Estimates, from a fitted model

# ML-estimated c-axis lattice constant [nm]; ML-estimated indentation hardness [gigapascals]; ML-estimated linear thermal expansion coefficient [10⁻⁶/K]
tetragonal CoEuOSe (P4/nmm), 1.09 3.42 13
hexagonal Au₁.₀₂Pd₀.₉₁₄₄V₀.₁₀₁₆Sn₁.₉₆₄ (P6₃/mmc), 1.07 2.33 15
tetragonal ZnBi₂S₀.₃₂O₃.₆₈ (P4/ncc), 0.80 3.03 12
NaSrNiH3 (P63/mmc), 0.75 2.91 22
Ho1.01Mg4.99 (P63/mmc), 0.69 1.55 18
ScSbO4 (P42/mnm), 0.50 10.8 4.2
rhombohedral IMg₂P (R3̄m), 2.37 2.60 19
Hf0.99Ti0.01GeO4 (I41/amd), 0.67 13.6 3.2
tetragonal Co₂₉Ga₁₀Si₄Sm₃ (P4/nmm), 0.78 8.9 12
tetragonal As₂CaGe (I4̄2d), 0.84 4.36 12
Sc3Pt (P63/mmc), 0.65 3.67 12
tetragonal Al₂BeDy₂Ni₅ (P4/mbm), 0.57 6.6 12
Zr5Al0.6Si2.4 (P63/mcm), 0.54 11.1 9
Ba2NiGe2O7 (P-421m), 0.53 5.3 10
YTi2H4 (I4/mmm), 0.55 5.8 12
trigonal AlO₅SiY (P3₁), 0.81 10.8 6.8
Nb0.44Ti0.56S2 (P-3m1), 0.82 2.16 14
trigonal Br₃Cu₃DyH₆O₆ (P3̄m1), 0.65 2.85 15
hexagonal MgB₁.₉₅Ni₀.₀₅ (P6/mmm), 0.367 16.8 7.3
tetragonal Zn₀.₂₃Fe₀.₇₇Cu₂GeSe₄ (I4̄2m), 1.13 2.79 9
hexagonal CeMn₂Pd₃ (P6/mmm), 0.390 3.85 13
hexagonal HfSi₆V₆ (P6/mmm), 0.68 12.7 9
tetragonal Gd₀.₂₃Er₀.₇₇VO₄ (I4₁/amd), 0.63 6.5 4.5
Cs0.02Rb0.98GdS2 (R-3m), 2.43 1.90 16
BaCuSiO3F2 (P63/m), 0.73 5.7 11
hexagonal H₉ReSr (P6₃/mmc), 0.83 1.82 25
Sr6Co9W5O30 (P6322), 0.96 7.1 11
tetragonal V₀.₄₇Mo₀.₅₃O₂ (P4₂/mnm), 0.383 11.9 7.1
KSmSe2 (R-3m), 2.41 1.56 17
rhombohedral Ca₄O₆Pd (R3̄c), 1.15 7.6 14
trigonal BaIP₈ (P3̄1c), 1.06 2.95 16
hexagonal Mn₂.₅Fe₀.₆Si₀.₄P₀.₅ (P6/mmm), 0.54 8.5 16